Surrogate-model predictions.

Task: estimate the ML-r2SCAN with HSE06 band edges result for a VIr3/GaN(000-1) stack (remark: this method failed a lab check).
Answer: n-type SBH 1.3 eV

Task: estimate the ML-r2SCAN with HSE06 band edges result for a N_S center in wurtzite-kesterite Ag2ZnSiS4 (growth conditions giving the lowest defect formation energy) (remark: further charges may be stable).
Answer: ΔHf (EF = E_VBM + Eg/2) 2.2 eV

Task: estimate the ML-r2SCAN with HSE06 band edges result for a H_i center in ZnS (space group P63mc, hexagonal) (growth conditions giving the lowest defect formation energy) (remark: further charges may be stable).
Answer: ΔHf (EF = E_VBM + Eg/2) 2.2 eV

Q: What does ML-r2SCAN, quasi-harmonic to first order give for Ba2Bi (space group P4/nmm, tetragonal)?
A: The r2SCAN-calculated average linear thermal expansivity at T = 300 K is 19 ppm/°C.

Task: estimate the ML-r2SCAN meta-GGA result for CaYGa4 (space group I-4m2, tetragonal).
Answer: bare plasma frequency ωpl 4.1 eV

Q: What does ML-r2SCAN+rVV10 with HSE06 band edges give for hexagonal MoTe2(0001) contacted by orthorhombic NiSb2(010) (remark: this method failed a lab check)?
A: The n-type SBH is 0.6 eV.

Q: What does ML-r2SCAN meta-GGA give for an isolated Ir solute atom in Sn (space group I41/amd, tetragonal)?
A: The enthalpy of solution from the pure element is 0.2 eV.

Task: estimate the ML-r2SCAN meta-GGA result for TaBeSi (space group P63/mmc, hexagonal).
Answer: rigidity modulus 123 GPa

Task: estimate the ML-r2SCAN meta-GGA result for CaNi6Si4 (space group P-6m2).
Answer: predicted band gap 0.0 eV

Q: What does ML-HSE06 + SOC give for the InAsP (93.75% P)–InP heterointerface, coherently strained to (001)-oriented AlAs0.6875Sb0.3125 (remark: this method failed a lab check)?
A: The electron barrier from InAs0.0625P0.9375 into InP is 0.0 eV.

Task: estimate the ML-r2SCAN+rVV10 result for Te18H18PSi (space group P21).
Answer: predicted band gap 0.7 eV

Task: estimate the ML-r2SCAN+rVV10 with HSE06 band edges result for InSe(0001) [P63/mmc] contacted by cubic Mo3Ga(110) (remark: this method failed a lab check).
Answer: n-type SBH 0.6 eV

Task: estimate the ML-r2SCAN meta-GGA result for CaPt9Bi2 (space group R-3m).
Answer: predicted band gap 0.0 eV

Task: estimate the ML-r2SCAN with HSE06 band edges result for TiS on 3C-SiC(110) (remark: this method failed a lab check).
Answer: n-type SBH 0.3 eV

Q: What does ML-HSE06 hybrid DFT give for the (100) surface of Al2TiO4F2 (space group C2/c) (from the bulk band edges)?
A: The valence band maximum below the vacuum level is 10.2 eV.

Q: What does ML-r2SCAN meta-GGA give for one germanium and one ruthenium atom with their lattice sites swapped in LaRu2Ge2 (space group I4/mmm, tetragonal) (charge: 0)?
A: The formation energy of a pair of neighbouring anti-site defects is 3.5 eV.

Q: What does ML-r2SCAN meta-GGA give for Ba10Cd25In2Au3 (space group C2/m)?
A: The bulk modulus B is 36 GPa.

Q: What does ML-r2SCAN meta-GGA give for K3NaZn2Pt4O12 (space group C2/m)?
A: The effective hole mass is 4 m_0.

Task: estimate the ML-r2SCAN+rVV10 with HSE06 band edges result for orthorhombic Ba3GeO(010) grown on cubic SnTe(100).
Answer: hole barrier from Ba3GeO into SnTe 0.2 eV

Task: estimate the ML-r2SCAN meta-GGA result for Cs2RbK6P3(001) (space group Pmmn, orthorhombic).
Answer: γ_surf 0.2 J/m2

Task: estimate the ML-r2SCAN meta-GGA result for a NbSi2/H-terminated diamond(111) stack.
Answer: interfacial energy 1.2 J/m2

Q: What does ML-r2SCAN meta-GGA give for PdZr on amorphous SiO2 (remark: a learned potential made the glass)?
A: The unrelaxed interfacial separation energy per unit area is 2.0 J/m2.

Q: What does ML-r2SCAN+rVV10 give for amorphous Ca0.37Al0.26In0.25Sn0.12Ox (remark: a learned potential made the glass)?
A: The formation energy is -2.6 eV per atom.

Q: What does ML-HSE06 hybrid DFT give for Mg2SiNiAs2Pd7W (space group Pmm2, orthorhombic)?
A: The predicted band gap is 0.0 eV.